Calculated results with some random noise added

crystal & space group & case & functional & remark & result \\
\hline
c-Si & - & C on Si's site next to In on Si's site & approximate HSE06 & - & pair binding energy at total charge 0 0.93 eV \\
monoclinic Ga2O3 & - & N on O's site next to a vacancy of O & approximate HSE06 & - & +3/+2 level relative to the VBM 0.54 eV \\
h-BN & P63/mmc & one N atom in place of a host B atom with the H interstitial as its nearest neighbour & approximate HSE06 & the host may rearrange around N_B–H_i(-1) & transition level above valence band (-1/-2) 4.37 eV \\
fluorite CaF2 & - & interstitial Sn atoms in the +2 charge state & approximate r2SCAN & r2SCAN's barrier changed by -0.37 eV from the smaller supercell to the larger, so it may not be converged in the cell's size & activation energy for migration (in all three dimensions) 2.56 eV \\
β-Si3N4 & - & Ti at a Si site next to interstitial H & approximate HSE06 & - & binding energy (positive if they attract) (Ti_Si(0) + H_i(+1) → Ti_Si–H_i(+1)) -0.21 eV \\
wurtzite GaN & P63mc & nearest-neighbor pair of interstitial Ga and a Sc atom occupying a Ga site & approximate HSE06 & Sc_Ga–Ga_i(+3) has rearranged away from the named sites; Sc_Ga–Ga_i(+1) has rearranged away from the named sites & location of ε(+3/+1) above the valence band edge 2.52 eV \\
monoclinic HfO2 & - & complex of Sr occupying one Hf site and substitutional Sn on the Hf site at nearest-neighbour separation & approximate HSE06 & some electrons of Sn_Hf–Sr_Hf(-4) may be the host's own & binding energy associated with Sn_Hf(-2) + Sr_Hf(-2) → Sn_Hf–Sr_Hf(-4) -0.11 eV \\
corundum (Al2O3) & - & complex of H at an interstitial site and Mg substituting for Al at nearest-neighbour separation & approximate HSE06 & - & (+2/0) level measured from the valence band maximum 0.87 eV \\
bixbyite Y2O3 & - & Fe interstitial [+3], unpaired electrons: 5 & approximate r2SCAN & - & diffusion barrier (in all three dimensions) 1.59 eV \\
hexagonal La2O3 & - & interstitial O in the first coordination shell of one Hf atom in place of a host La atom & approximate HSE06 & - & +1/-1 thermodynamic level below the CBM 3.53 eV \\
rock-salt MgO & - & nearest-neighbour pair of one Li atom in place of a host Mg atom and N substituting for O & approximate HSE06 & - & ε(-1/-2) referenced to the valence band edge 4.09 eV \\
bixbyite In2O3 & Ia-3 & nearest-neighbour pair of the Mg-on-In substitution and the F_O substitutional defect & approximate HSE06 & - & complex binding energy with E_F at the conduction band's bottom 0.69 eV \\
InGaZnO4 & P2/m & vacancy of In next to interstitial H, an ordered alloy & approximate HSE06 & the host may rearrange around v_In–H_i(0); the host may rearrange around v_In(0) & binding energy of the neutral pair 3.48 eV \\
4H-SiC & P63mc & 1NN complex of a single Sc atom replacing Si with one B atom in place of a host Si atom & approximate HSE06 & - & binding energy for all-neutral constituents 1.33 eV \\
wurtzite AlN & - & Al vacancy & approximate HSE06 & v_Al can rearrange into a lower defect & +1/0 ionization level above the VBM 1.14 eV \\
SiGe, ordered as zinc blende (the real alloy is random) & - & P-on-Si substitution and a vacancy left by a missing Si atom side by side & approximate HSE06 & P_Si–v_Si(-1) can rearrange into a lower defect; P_Si–v_Si can rearrange into a lower defect & transition level above valence band (0/-1) 0.61 eV \\